Machine-learning estimates for known or invented materials:

With ML-r2SCAN+U, we obtain for CaNdNiTaO6 (space group Pc, monoclinic) a bulk modulus K of 169 GPa.
Calculations on ScIr2 on AlP(110) with ML-DFT (r2SCAN) yield an interface energy per unit area of 0.39 J m-2.